About these data: all values are estimated by a machine-learned model of the named method and are neither calculated nor measured. Some random noise has been added.

Density functional theory with surrogate r2SCAN+rVV10 puts the relaxed work of adhesion for Pb(111) on Ta-ended 211 MAX-type Ta2AlC(0001) with 6.8e14 Cl atoms per square centimetre trapped beneath the film (remark: this method has passed no lab check, and failed one on pairs that react) at about 0.19 J/m2.
What does surrogate r2SCAN+rVV10 give for the work of separation after relaxation of the Sn(100)/CoSi2(111) (fluorite structure) stack with F at 0.83 monolayer coverage between the layers (remark: this method has passed no lab check, and failed one on pairs that react)? 0.51 J/m2.
The short answer is that the surrogate r2SCAN+rVV10 work of separation for Pt(001) deposited over 7.4e14 atoms/cm² of Mn on orthorhombic perovskite-type SrHfO3(001) (remark: this method failed a lab check: a work of adhesion's change between two substrates) is 1.8 J/m2.
Next is NiAl(110) deposited over B at 4.1 atoms per nm² on ζ-Fe2N-type Mo2C(111) (remark: not checked against measurements), where surrogate r2SCAN puts the relaxed adhesion energy (work per area to split the interface, minimized over which surface keeps the impurity) at about 2.7 J/m².
When Cu(001) bonded to zircon-type HfSiO4(101) with 1.3e15 S atoms per square centimetre in between (remark: this method failed a lab check: a work of adhesion's change between two substrates) is treated with surrogate r2SCAN+rVV10, the relaxed film-substrate work of separation is about 0.6 J/m².
With surrogate r2SCAN+rVV10, the work of separation after relaxation for an interface holding S at 0.38 monolayer coverage between Re(0001) and MoO2(010) (tugarinovite structure) (remark: this method has passed no lab check, and failed one on pairs that react) is 0.42 J/m2.
This section concerns an overlayer of Pd(111) on rutile-type IrO2(110) with S at 10.0 atoms per nm² at the buried interface (remark: not checked against measurements), whose interfacial work of separation (both surfaces relaxed, impurity retained by the one that binds it more strongly) in surrogate r2SCAN is about 1.2 J/m².
Note that the surrogate r2SCAN relaxed work of adhesion for the TiN(001)/polar orthorhombic hafnia-type ZrO2(210) interface with B impurities at 1.2e15 cm⁻² (remark: not checked against measurements) is 0.8 J/m².
Next is Sb(0001) in contact with B-ended aluminium diboride-type HfB2(0001) across an interface containing 12.7 atoms of H per square nanometre (remark: this method has passed no lab check, and failed one on pairs that react), where surrogate r2SCAN+rVV10 puts the work of separation at 0.41 J/m².
Surrogate r2SCAN+rVV10 | the Ag(001)/NbSi2(11-21) (C40 structure) stack with 1.2e15 O atoms per square centimetre between the layers (remark: this method has passed no lab check, and failed one on pairs that react) | work of separation after relaxation | 0.86 J/m2
Within surrogate r2SCAN+rVV10, the relaxed separation work (lower of the values for leaving the impurity on the film or on the substrate) for the CuZn(110)/Mg-ended cubic perovskite-type KMgF3(001) interface after the addition of 7.4 F atoms per square nanometre (remark: this method failed a lab check: a work of adhesion's change between two substrates) comes to 0.54 J/m².
Property: impurity-modified work of separation; system: the Re(0001)/MoO2(-101) (tugarinovite structure) junction incorporating 6.2e14 C atoms per square centimetre (remark: this method has passed no lab check, and failed one on pairs that react); surrogate r2SCAN+rVV10 value: 2.0 J/m².
Property: work of adhesion (energy per area to part the interface into relaxed surfaces, leaving the impurity where the energy is lower); system: the Cr(110)/bixbyite-type Y2O3(110) boundary decorated with 5.1 atoms of S per square nanometre (remark: this method failed a lab check: a work of adhesion's change between two substrates); surrogate r2SCAN+rVV10 value: about 0.5 J/m².
When Mo-ended cubic perovskite-type SrMoO3(001) coated with In(101), with C at 1.12 monolayer coverage at the boundary (remark: not checked against measurements) is treated with surrogate r2SCAN, the interfacial work of separation is about 0.5 J/m2.
Evaluating the impurity-modified work of separation for the Ni(001)/MgTiO3(10-14) (ilmenite structure) boundary decorated with 10.7 atoms/nm² of S (remark: not checked against measurements) with surrogate r2SCAN gives about 0.1 J/m2.
